Learned estimates of DFT results for materials that may not exist (not simulated directly).

When a H interstitial (Hᵢ) in ordered In₀.₅Ga₀.₅P [I-42d] (optimal growth conditions for forming the defect) is calculated with ML-r2SCAN with HSE06 band edges (remark: further charges may be stable), the ΔE_f(q = -1) with the Fermi energy at the VBM is 3.40 eV.